## PbBe4HfO7 (F-43m)
ML-r²SCAN+D4 results
modulus of rigidity: 120 GPa

## a-La-Si-Al-O (cation ratio La:Si:Al = 64:22:14)
ML-DFT (r2SCAN) results
remark: a learned potential made the glass
formation energy per atom (ΔE_f): -3.5 eV atom⁻¹

## Rb2TiF5 (No. 47)
ML-hybrid DFT (HSE06) results
estimated E_g: 3.3 eV

## Cmcm ScGe(111) on R-3m BaNiF6(11-20)
ML-r²SCAN+rVV10 results
remark: this method failed a lab check
work of separation per unit area: 3.2 J m-2

## Rb2Y2PuSe6 (No. 12)
ML-r²SCAN+rVV10 results
heat of formation: -1.9 eV atom⁻¹

## MgS/Zn0.375Mg0.625S0.5Se0.3125Te0.1875 heterojunction on a (001) In0.25Al0.75As substrate
ML-HSE06 with spin–orbit coupling results
remark: this method failed a lab check
valence band offset ΔE_v (positive if lower in Zn0.375Mg0.625S0.5Se0.3125Te0.1875): -1.4 eV

## bilayer LiAlP2Se6
ML-r²SCAN+rVV10 results
remark: this method failed a lab check
separation energy per unit area: 0.24 J m-2

## C8H6Mn2O6S3 (No. 11)
ML-r²SCAN and r²SCAN+rVV10 results
ε_s: 4.9

## Ag2MgMnS4 (P2/m)
ML-r²SCAN+U results
bulk modulus: 73 GPa

## HfSiO4(101)/orthorhombic BaTiO3(100)
ML-r²SCAN+rVV10 with HSE06 band edges results
valence band offset ΔE_v (positive if lower in BaTiO3): -0.3 eV

## ZnTe(110) covered by NdAlO3(11-20)
ML-r²SCAN+rVV10 results
remark: this method failed a lab check
work of separation per unit area: 0.6 J m-2

## 1L-Bi2Te3 in contact with Fe(110)
ML-r²SCAN+rVV10 results
unrelaxed W_sep: 2.3 J m-2